Estimated by a model fitted to DFT

We ran surrogate r²SCAN+rVV10 on hexagonal tungsten diselenide (0001) covered by cubic MgPd(111) (remark: this method failed a lab check: work of separation) and found that its work of interfacial separation is 0.88 J/m².
We ran surrogate r²SCAN+rVV10 on strontium(111)/vanadium monoboride (111) (remark: this method has passed no lab check, and failed one on pairs that react) and found that its work of separation (WoS) is 2.06 J/m².
When Fm-3m HfC(100) on Fm-3m Rb2TeCl6(100) is calculated with surrogate r²SCAN+rVV10 (remark: this method failed a lab check: work of separation), the work of interfacial separation is 0.3 J/m².
When hexagonal chromium aluminum carbide (10-10) covered by hexagonal strontium(0001) is calculated with surrogate r²SCAN+rVV10, the work of interfacial separation is 1.58 J/m².